# Learned estimates of DFT results for known or invented materials

Formula; Space group; Functional; Energy distance to the next-lowest conduction band with the same spin orientation [eV]
Cr₃Ti₄(AsO₄)₆; R3c; ML-r2SCAN+U; 0.00
Mn₃CrTe₂O₉; P3̄m1; ML-r2SCAN meta-GGA; 0.37
BiNiO2F; Cm; ML-r2SCAN+rVV10; 0.66
Ra₂NaLiPuTcF₁₄; C2/c; ML-r2SCAN meta-GGA; 0.01
copper mercury zinc fluoride (CuHgZnF₆); P4₂nm; ML-r2SCAN+U; 0.05
lanthanum osmium oxide (La₃OsO₇); Cmcm; ML-r2SCAN meta-GGA; 0.05
TlMnFeF6; Cc; ML-r2SCAN+U; 0.04
K4CrI6; P4/mnc; ML-r2SCAN+U+rVV10; 0.04
Fr2MnBr5; P4/mmm; ML-r2SCAN+U+rVV10; 3.36
strontium copper chromium selenide (SrCuCrSe₃); P2₁/m; ML-r2SCAN meta-GGA; 0.06
FrRu(SO₄)₂; C2/m; ML-r2SCAN meta-GGA; 1.15
cesium europium oxide (CsEuO₂); P6₃/mmc; ML-r2SCAN meta-GGA; 0.02
zinc chromium fluoride (ZnCr₂F₆); Pnnm; ML-r2SCAN+U; 0.12
C18H12CrI3O2; P-1; ML-r2SCAN+rVV10; 0.06
Mn3Si2Se6; P-31c; ML-r2SCAN meta-GGA; 0.05
BaLaFeRuO₆; I4̄; ML-r2SCAN+U; 0.09